crystal	symmetry	theory	result
V₂Al₅Ir	Cm, monoclinic	ML-r2SCAN	plasma frequency 2.11 eV
La₅Y₁₂Sn₈Pd₂	Imm2, orthorhombic	ML-r2SCAN	plasma frequency 1.39 eV
VRh₂Pt	Amm2, orthorhombic	ML-r2SCAN	plasma frequency 4.00 eV
InSnSe2	R-3m	ML-r2SCAN+rVV10	plasma frequency 4.55 eV
AgAu₃Sn₂	Cmcm, orthorhombic	ML-r2SCAN	plasma frequency 5.64 eV
U₂Ti₂CuAg₅Pt₁₄	I-4m2, tetragonal	ML-r2SCAN	plasma frequency 2.62 eV
MnCr₂SeO₈	Cmmm, orthorhombic	ML-r2SCAN+U	plasma frequency 1.05 eV
Ca₂AgGa₂	P4/mbm, tetragonal	ML-r2SCAN	plasma frequency 4.16 eV
LaScAgZn	F-43m, cubic	ML-r2SCAN	plasma frequency 4.05 eV
Ba₄AuBi₂	R-3m, rhombohedral	ML-r2SCAN	plasma frequency 1.95 eV
PtTi₂S₄	Fd-3m, cubic	ML-r2SCAN	plasma frequency 1.56 eV
UYSe	Immm, orthorhombic	ML-r2SCAN+rVV10	plasma frequency 2.74 eV
Ca2Ru2Si2N	C2/m	ML-r2SCAN	plasma frequency 3.28 eV
SrMg₂Zn₂₄Pt₁₂	P3₂21, trigonal	ML-r2SCAN	plasma frequency 4.07 eV
ZnGaSe₂	P4/nmm, tetragonal	ML-r2SCAN+rVV10	plasma frequency 4.02 eV
Hg₂In₂Se₃	R-3m, rhombohedral	ML-r2SCAN+rVV10	plasma frequency 2.95 eV
WRuOs₆	P-6m2, hexagonal	ML-r2SCAN	plasma frequency 6.18 eV
GeRhAs₂	P2₁/m, monoclinic	ML-r2SCAN	plasma frequency 3.42 eV
Ni₅PtZn₂	Cmmm, orthorhombic	ML-r2SCAN	plasma frequency 4.76 eV
CrRh₅Sn₂	Immm, orthorhombic	ML-r2SCAN	plasma frequency 3.00 eV
La₄Ti₂₄Mn₁₁N₃₇	C2/m, monoclinic	ML-r2SCAN	plasma frequency 1.58 eV
Mg₄In₃Ga₂	P-6, hexagonal	ML-r2SCAN	plasma frequency 6.56 eV
EuNbO3	Imma	ML-r2SCAN	plasma frequency 3.20 eV
RhPtBi₄	P2₁/c, monoclinic	ML-r2SCAN	plasma frequency 3.45 eV
Mg₄Pt₂GaGe	P-4m2, tetragonal	ML-r2SCAN	plasma frequency 5.29 eV
Sc₄Rh₃Al₁₆	P4/mmm, tetragonal	ML-r2SCAN	plasma frequency 2.86 eV
Nb₃V₈Zn	Cm, monoclinic	ML-r2SCAN	plasma frequency 2.49 eV
TiPd₇Si₂	I4/mmm, tetragonal	ML-r2SCAN	plasma frequency 3.67 eV
Ca₂Ir₂Ge	Immm, orthorhombic	ML-r2SCAN, from the Fermi surface	mean plasma frequency 4.45 eV
Ag₃CrI₂F₆	P-1, triclinic	ML-r2SCAN+U	plasma frequency 1.71 eV
Fe2NiRhN	P4/mmm	ML-r2SCAN	plasma frequency 3.46 eV
Mn₉V₃Si₂B₄	Immm, orthorhombic	ML-r2SCAN	plasma frequency 2.16 eV